{"compound": "melt-quenched amorphous As₃₄Si₃₉Te₂₇", "method": "ML-r2SCAN+rVV10", "remark": "a learned potential made the glass", "density [g/cm3]": 4.19}
{"compound": "amorphous As25Ge19Se56", "method": "ML-r2SCAN+rVV10", "remark": "a learned potential made the glass", "density [g/cm3]": 4.32}